Rough figures, taken from calculations and perturbed at random.

With exchange and correlation described by approximate r2SCAN meta-GGA, the solute–vacancy pair binding energy (negative = repulsive) for diffusion of the Mo_{Au}-V_{Au} complex in Au is 0.1 eV.
[approximate r2SCAN meta-GGA] The solute–vacancy pair binding energy (negative = repulsive) for diffusion of the Ru_{Ti}-V_{Ti} complex in hcp Ti is 0.23 eV.
What does approximate r2SCAN meta-GGA give for the solute–vacancy pair binding energy (negative = repulsive) of Pd migration by the vacancy mechanism in Ni (Fm-3m, fcc, on Ni's site, paired with a vacancy of Ni)? 0.2 eV.
In the case of vacancy-mediated vanadium diffusion on the W sublattice in W, the solute–vacancy pair binding energy (negative = repulsive) from approximate r2SCAN meta-GGA is -0.08 eV.
Checked the approximate r2SCAN meta-GGA solute–vacancy pair binding energy (negative = repulsive) for Ga migration by the vacancy mechanism in Mo (Im-3m, bcc, on Mo's site, paired with a vacancy of Mo) and got 0.4 eV.
In this work, the solute–vacancy pair binding energy (negative = repulsive) for diffusion of the Mn_{Ru}-V_{Ru} complex in Ru at the approximate r2SCAN meta-GGA level is 0.13 eV.
For reference, the approximate r2SCAN meta-GGA solute–vacancy pair binding energy (negative = repulsive) for diffusion of the Ge_{W}-V_{W} complex in W is 0.64 eV.
The approximate r2SCAN meta-GGA result for the solute–vacancy pair binding energy (negative = repulsive) of diffusion of the Re_{Al}-V_{Al} complex in Al (remark: The lowest form has the vacancy as far from the guest as the definition allows, so they may repel, and be kept together only by the definition) is 0.09 eV.
The approximate r2SCAN meta-GGA solute–vacancy pair binding energy (negative = repulsive) for Sn migration by the vacancy mechanism in W (Im-3m, bcc, on W's site, paired with a vacancy of W) is about 0.9 eV.
Result for diffusion of the Ti_{Ir}-V_{Ir} complex in Ir, approximate r2SCAN meta-GGA level, solute–vacancy pair binding energy (negative = repulsive): -0.2 eV.
Evaluating the solute–vacancy pair binding energy (negative = repulsive) for diffusion of the Ti_{Ta}-V_{Ta} complex in bcc Ta with approximate r2SCAN meta-GGA gives 0.1 eV.
Evaluating the solute–vacancy pair binding energy (negative = repulsive) for diffusion of the Re_{Au}-V_{Au} complex in Au with approximate r2SCAN meta-GGA gives 0.10 eV.
